Surrogate-model predictions

The (Zn_Si + C_Si) complex in alpha-quartz SiO2 was studied in ML-estimated HSE06, where its binding energy (positive if they attract) (Fermi level at the conduction band's bottom) equals 0.34 eV.

The (Cl_i + Au_Si) complex in Si was studied in estimated HSE06 (remark: shallow levels aren't counted), where its transition level above valence band (0/-1) equals 0.88 eV.